Calculated results with some random noise added

* monoclinic HfO2, substitutional Nb on the Hf site next to Ca occupying one Hf site: approximate HSE06 (-2/-3) level measured from the valence band maximum 4.98 eV